Compound; Symmetry; Case; Method; Remark; Result
KRbTiTeS2; C2/m; -; ML-r2SCAN+rVV10; without LO-TO splitting; highest Γ-point phonon frequency 457 cm-1
amorphous Nb63Ti33Zn4 oxide; -; -; ML-r2SCAN+rVV10; a learned potential made the glass; mass density ρm 4.28 g/cm^3
monolayer α-In2Se3 (octahedral In down) on Pb(100); -; -; ML-r2SCAN+rVV10 with HSE06 band edges; this method failed a lab check; electron injection barrier -0.48 eV
MgCdTe2; Pmc21, #26; -; ML-r2SCAN+rVV10; -; electron effective mass 0.170 m₀
P-1 HfZrO4(001) [baddeleyite (001)] on Pnnm FeSe2(010); -; -; ML-r2SCAN+rVV10 with HSE06 band edges; -; valence band offset Ev(film) − Ev(substrate) -2.79 eV
Mg8IrCu2(31-2) surface; C2/m, #12; -; ML-r2SCAN meta-GGA; -; E_surf 0.95 J m-2
SiGe(001)–CrP2 interface; -; -; ML-r2SCAN with HSE06 band edges; this method failed a lab check; electron injection barrier 0.69 eV
In2MgO4; Cmmm; -; ML-r2SCAN meta-GGA; -; predicted bandgap energy 2.03 eV
K2SeO3; P-3, #147; vacancy on the oxygen sublattice (V_O); ML-DD-RSH-CAM; further charges may be stable; charge-state transition level (0/-1) referenced to the VBM 6.69 eV
Zr3Cu4Si2 on β-Ga2O3(001); -; -; ML-r2SCAN meta-GGA; -; interfacial energy γ -1.72 J m-2
Al2IrO6(100) surface; P42/mnm, #136; -; ML-r2SCAN meta-GGA; -; E_surf 1.54 J m-2
Lu3CrGeRu2O12; P-1, #2; -; ML-r2SCAN+U and HSE06; -; high-frequency dielectric constant 5.63
Si3Rh7; I-42d, #122; -; ML-r2SCAN meta-GGA; -; compression modulus 247 GPa
neodymium tantalate (NdTaO4); P21/c, #14; (100) slab; ML-RPBE; -; RPBE adsorption energy of N 2.87 eV
amorphous Al52Y26Ta22 oxide; -; -; ML-r2SCAN+rVV10; a learned potential made the glass; mass density ρm 5.22 g/cm^3
Be2VGa2AsO9; R3c; -; ML-r2SCANh; -; high-frequency dielectric constant 3.71